Estimates, from a fitted model

# ML-estimated c-axis lattice constant [angstroms]; ML-estimated formation enthalpy [eV/at.]; ML-estimated coefficient of thermal conductivity [W/m·K]
Sr13Ho8Ni4Pt4O37 (space group I4/m) | 7.7, -2.8, 2.0
CCo2Ga2Pr (space group I4/mmm, no. 139) | 9.7, -0.44, 7.5
AgGeLa3Se7 (space group P63) | 6.2, -1.6, 0.74
GaNdGe (space group P6/mmm, no. 191) | 10.4, -0.78, 3.0
Zr5Al1.94Si1.06 (space group P63/mcm, no. 193) | 5.2, -0.66, 9
BaCaYFeO5 (space group P4mm) | 9.5, -3.0, 3.0
ErSn11.04Fe0.96 (space group I4/mmm) | 10.6, -0.17, 11
Dy2Sr3Cu9P7 (space group P-6) | 4.57, -0.78, 5.3
SiAs3IO11 (space group R-3c, no. 167) | 12.9, -1.5, 2.6
Li2H4Au (space group I4/mmm) | 10.1, -0.21, 4.7
Bi3Tb5Br (space group P63/mcm, no. 193) | 6.4, -1.1, 2.9
K4SO5 (space group I4/m, no. 87) | 7.1, -2.0, 1.5
Li0.9K0.1DyF4 (space group I41/a, no. 88) | 12.1, -4.0, 3.9
Ba2Na2S2CuO2 (space group I4/mmm, no. 139) | 16.5, -1.9, 1.5
ZnCs4As2 (space group R-3m, no. 166) | 29.2, -0.56, 0.68
silver hexafluorophosphate (space group P42/mcm, no. 132) | 10.1, -2.4, 0.9
ZnAlTb (space group P6/mmm, no. 191) | 4.67, -0.52, 19
RbTi6Cs5Se27 (space group P31c, no. 159) | 9.2, -1.0, 0.55
YCu6.91Al5.09 (space group I4/mmm) | 10.1, -0.31, 55
LaNi2P0.4Ge1.6 (space group I4/mmm, no. 139) | 10.4, -0.76, 15
silver tungsten sulfide (space group P-42m, no. 111) | 7.3, -0.35, 1.9
TmLiGe (space group P-62m, no. 189) | 4.49, -0.76, 2.8
DyPSe4 (space group I41/acd) | 13.8, -1.0, 1.6
K2Ca3C3O9F2 (space group P63/mmc) | 6.8, -2.6, 1.9